formula & symmetry & case & functional & CO adsorption energy (r2SCAN) [eV] \\
\hline
ZrCoSi & Pnma & (101) slab & ML-r2SCAN meta-GGA & -2.66 \\